compound, symmetry, system, theory, remark, result
CdSiAsP, I212121, Li on Cd's site, ML-r²SCAN with HSE06 band edges, further charges may be stable, trap level E_t − E_v (0/-1) 0.01 eV
Tl2SnAs2O6, "P-3m1, No. 164", "O vacancy (V_O), growth conditions most conducive to defect formation", ML-r²SCAN+rVV10 with HSE06 band edges, further charges may be stable, formation energy with the Fermi level at midgap 1.26 eV
NaIrSe2 (sodium iridium selenide), "Fd-3m, No. 227", -, ML-r²SCAN and r²SCAN+rVV10, -, ε_inf 10.1
CsAsSe2, P-3, -, ML-HSE, -, predicted E_g 2.30 eV